# Neural-network predictions for known or invented materials

Within ML-HSE, Ac3In6S4SbSe6 in P1 is found to have a clamped-ion dielectric permittivity ε(∞) of 8.8.
Within ML-HSE, Rb4ZnSi2GeS9 in Aea2 is found to have a clamped-ion dielectric permittivity ε(∞) of 3.64.
Within ML-r²SCAN, O9Si3SrZr in P-6c2 is found to have a clamped-ion dielectric permittivity ε(∞) of 2.81.
Within ML-r²SCAN, SnGeF6 in C2/m is found to have a clamped-ion dielectric permittivity ε(∞) of 2.62.
Mg2O8RaV2 in R-3 was studied in ML-r²SCAN, where its clamped-ion dielectric permittivity ε(∞) equals 3.52.
Within ML-HSE, O3RhZr in C2/m is found to have a clamped-ion dielectric permittivity ε(∞) of 5.98.
CaMgTe2 in R-3m was studied in ML-r2SCAN and r2SCAN+rVV10, where its clamped-ion dielectric permittivity ε(∞) equals 6.61.
Within ML-HSE, Sr4OCl6 in P63mc is found to have a clamped-ion dielectric permittivity ε(∞) of 2.91.
Within ML-r²SCAN, B2MgO8Si2 in P-1 is found to have an optical dielectric constant calculated with r2SCAN of 2.85.
Within ML-r²SCAN, GaO3PSe in P1 is found to have an optical dielectric constant calculated with r2SCAN of 3.22.
Within ML-HSE, Ge3HfMg3O11 in P21/c is found to have a clamped-ion dielectric permittivity ε(∞) of 3.09.
Within ML-HSE, Cs2SnTe3 in Cmce is found to have a clamped-ion dielectric permittivity ε(∞) of 5.15.
BiCu2O4 in I41/a was studied in ML-HSE, where its clamped-ion dielectric permittivity ε(∞) equals 7.98.
Within ML-HSE, Al2Se4Zn in I-4 is found to have a clamped-ion dielectric permittivity ε(∞) of 5.55.
Within ML-HSE, CaCoF6Mg in P-31c is found to have a clamped-ion dielectric permittivity ε(∞) of 2.07.
Al3CoO6 in Cm was studied in ML-HSE, where its clamped-ion dielectric permittivity ε(∞) equals 3.60.
Within ML-r²SCAN, CdZn2Si3As6 in Fdd2 is found to have an optical dielectric constant calculated with r2SCAN of 11.3.
Ba4Na2AgBi2Sb in F222 was studied in ML-r²SCAN, where its clamped-ion dielectric permittivity ε(∞) equals 11.6.
GeIn4S8 in R3m was studied in ML-HSE, where its clamped-ion dielectric permittivity ε(∞) equals 6.46.
As2BCsKRb in P63/mmc was studied in ML-r²SCAN, where its optical dielectric constant calculated with r2SCAN equals 4.35.
Within ML-r2SCAN and r2SCAN+rVV10, LaSe6Y3 in R-3m is found to have a clamped-ion dielectric permittivity ε(∞) of 6.26.
RbBe2ZnCl7 in Pbcm was studied in ML-r²SCAN, where its optical dielectric constant calculated with r2SCAN equals 2.59.
Mg5Mn3O8 in R-3m was studied in ML-HSE, where its clamped-ion dielectric permittivity ε(∞) equals 3.48.
YTaON2 in P21 was studied in ML-HSE, where its clamped-ion dielectric permittivity ε(∞) equals 7.04.